Estimated by a model fitted to DFT

Calculations on S on N's site next to interstitial Li in wurtzite AlN [P63mc] with estimated HSE06 (remark: shallow levels aren't counted) yield a charge-state transition level (+1/0) under the CBM of 0.87 eV.
With ML-HSE06, we obtain for strontium incorporated on the hafnium sublattice next to rhenium incorporated on the hafnium sublattice (SrHf–ReHf) in ordered Hf0.5Zr0.5O2 [No. 7] (long-range-ordered alloy) (remark: shallow levels aren't counted) a charge-state transition level (+2/+1) referenced to the VBM of 0.56 eV.
With estimated HSE06, we obtain for a vacancy of O next to interstitial Co in anatase TiO2 [I41/amd] an E_bind (EF = Ev + Eg/2, energy released on pairing) of -0.31 eV.
With ML-HSE06, we obtain for indium incorporated on the hafnium sublattice next to cadmium incorporated on the hafnium sublattice (InHf–CdHf) in monoclinic HfO2 (remark: shallow levels aren't counted) a charge-state transition level (-1/-3) under the CBM of 4.14 eV.